Estimated by a model fitted to DFT

{"formula": "orthorhombic FeP2 (101) with an orthorhombic PdSe2 (001) overlayer", "xc": "ML-r2SCAN+rVV10", "work of separation W_sep [J m⁻²]": 1.2}
{"formula": "Pb (001)/layered boron nitride-type BN (0001)", "xc": "ML-r2SCAN+rVV10", "remark": "this method failed its lab check", "work of separation W_sep [J m⁻²]": 0.3}